Output of a DFT surrogate for known or invented materials:

With ML-HSE06 hybrid DFT, we obtain for the Ga3Te3P6Pd2(100) surface (Pbca) (from the bulk band edges) an E_vac − E_VBM of 5.25 eV. Calculations on Ga15RhSb16O48 (P312) with ML-HSE06 hybrid DFT yield a predicted E_gap of 3.03 eV. With ML-r2SCAN meta-GGA, we obtain for ScHgIn (P-62m) a formation enthalpy of -0.38 eV atom⁻¹. Calculations on CaGd2O6 (P4_2/mnm) with ML-r2SCAN meta-GGA (remark: without LO-TO splitting) yield a maximum zone-center phonon frequency (no LO-TO splitting) of 878 1/cm. With ML-r2SCAN meta-GGA, we obtain for the Rb2MnS2(031) surface (Ibam) a surface formation energy of 0.29 J/m2. Calculations on hexagonal BN (0001)/SrF2 (111) with ML-r2SCAN+rVV10 with HSE06 band edges yield a ΔEv (BN relative to SrF2) of 2.85 eV. With ML-r2SCAN meta-GGA, we obtain for La3IrO7 (Cmcm) a static dielectric constant of 33.3. Calculations on C17H17BrClNO3 (P-1) with ML-r2SCAN meta-GGA yield an incompressibility of 10.7 GPa. Calculations on BaReF6 (C2/m) with ML-HSE06 hybrid DFT yield a predicted E_gap of 4.11 eV. Calculations on the interface of Si1−xGex (x = 0.71875) with Ge1−xSnx (x = 0.125), coherently strained to (001)-oriented Si0.5Ge0.5 with ML-HSE06+SOC (remark: this method failed a lab check) yield a ΔEv (Si0.28125Ge0.71875 relative to Ge0.875Sn0.125) of -0.56 eV. With ML-r2SCAN+rVV10, we obtain for Bi2SnS4 (R-3m) a me* of 0.267 mₑ. With ML-r2SCAN+rVV10 with HSE06 band edges, we obtain for CuPd (110)/rock salt-type KBr (110) an n-type SBH of 2.36 eV. With ML-r2SCAN+rVV10, we obtain for amorphous Zr86Cu14 oxide (remark: a learned potential made the glass) a Young's modulus of 134 GPa. Calculations on a stack with a mixed oxide of uranium (50%) and lutetium (50%) between amorphous SiO2 and amorphous HfO2 with ML-r2SCAN meta-GGA (remark: a learned potential made the glass; this method failed a lab check; the HfO2 is largely crystalline) yield a threshold voltage shift of -0.107 V. With ML-r2SCAN meta-GGA, we obtain for the Rb2ZrBe4In3Os(110) surface (F-43m) (from the bulk band edges) an E_vac − E_VBM of 3.35 eV. Calculations on CaNiSi (P4/nmm) with ML-r2SCAN meta-GGA yield an electrical resistivity at 300 K of 24.6 μΩ·cm.